Machine-learning estimates for known or invented materials (not calculations):

Ru2P2O7 in Fd-3m | ML-r2SCAN | predicted band gap 0.42 eV
a-P6Te22Se72 | ML-r2SCAN+rVV10 (remark: a learned potential made the glass) | Young's modulus 14.3 GPa
H2O2 in Pnma | ML-r2SCAN | electronic permittivity 2.52
a-Hf0.48Si0.38Zr0.14O0.068N1.288 | ML-r2SCAN with HSE06's shift (remark: a learned potential made the glass; this method failed a lab check) | predicted Tauc gap 3.09 eV
interface of In0.25Al0.75As0.625P0.375 with InxAl1−xAs (x = 0.5), pseudomorphic on InP(001) | ML-HSE06 with spin–orbit coupling (remark: this method failed a lab check) | electron barrier from the first layer into the second -0.12 eV
TaRu on 3C-SiC(001) | ML-r2SCAN with HSE06 band edges (remark: this method failed a lab check) | electron barrier 0.62 eV
Ni2Si in P-3m1, (0001) surface | ML-r2SCAN+rVV10 | surface energy 1.99 J/m2
SnGa3Sr4 in Pmm2, (010) face | ML-r2SCAN | work function 2.36 eV